# ML estimates for known or invented materials (not calculations)

| Crystal | Theory | Remark | Density [g/cm³] |
|---|---|---|---|
| a-In0.2Si0.3Te0.5 | ML-r²SCAN+rVV10 | a learned potential made the glass | 4.8 |